C6H8N6O4 (space group P-1) by ML-r²SCAN+rVV10 -> hole effective mass 7 m_0
R-3c Fe2O3(01-12) on P3221 SiO2(10-11), fit 3 by ML-r²SCAN+rVV10 (remark: this method failed a lab check) -> work of separation 2.5 J m⁻²